# Learned estimates of DFT results for real and hypothetical materials (not simulated directly)

We ran ML-DFT-r2SCAN on BaSr2Zr3O9 in P-1 (temperature: 300) and found that its average lattice thermal conductivity κ$_{L}$ at room temperature without isotope scattering (Boltzmann transport equation, r2SCAN) is 2.31 W/m-K.
When the In$_{x}$Ga$_{1-x}$As (x = 0.375)/CdS$_{0.75}$Se$_{0.125}$Te$_{0.125}$ interface on a (001) InP substrate is calculated with ML-HSE06 + spin-orbit coupling (remark: this method failed a lab check), the valence band step from CdS$_{0.75}$Se$_{0.125}$Te$_{0.125}$ to In$_{0.375}$Ga$_{0.625}$As is 0.87 eV.
When Pb in No. 225 is calculated with ML-DFT-r2SCAN, the shear modulus is 9.9 GPa.
When bilayer YTe3 is calculated with ML-r2SCAN+rVV10 (remark: this method failed a lab check), the work of separation is 0.380 J/m2.
When FeS in No. 216 is calculated with ML-r2SCAN and HSE06, the high-frequency relative permittivity is 7.40.
We ran ML-DFT-r2SCAN on Mn6GaGe in P-6m2 and found that its shear modulus is 57 GPa.
We ran ML-r2SCAN+rVV10 with HSE06 band edges on the LaMg (100) [Pm$\bar{3}$m]/LiAlSi (110) [F$\bar{4}$3m] contact (remark: this method failed a lab check) and found that its n-type barrier height is 0.15 eV.
When a film of cubic Rb2PtCl6 (110) on monoclinic ZrS3 (001) is calculated with ML-r2SCAN+rVV10 (remark: this method failed a lab check), the work of separation is 0.19 J/m2.
When a CaSnO$_{3}$ (01$\bar{1}$2) [R$\bar{3}$]/LiRhO$_{2}$ (0001) [R$\bar{3}$m] heterostructure, coincidence cell 2 is calculated with ML-r2SCAN+rVV10 with HSE06 band edges, the valence band step from LiRhO$_{2}$ to CaSnO$_{3}$ is -1.69 eV.
When amorphous Bi$_{2}$O$_{3}$–B$_{2}$O$_{3}$–TiO$_{2}$ (79.2 mol% Bi$_{2}$O$_{3}$, 9.4 mol% B$_{2}$O$_{3}$, 11.3 mol% TiO$_{2}$) is calculated with ML-r2SCAN with HSE06's shift (remark: a learned potential made the glass; this method failed a lab check), the estimated Tauc gap is 3.17 eV.
When AlZn$_{4}$GaAs$_{3}$I$_{5}$ in No. 194 is calculated with ML-DFT-r2SCAN, the hole effective mass m$_{h}$* is 0.64 m_e.
When Ge$_{3}$Ir$_{2}$O$_{3}$(10$\bar{1}$1) in No. 148 is calculated with ML-r2SCAN+rVV10, the ionization energy is 5.17 eV.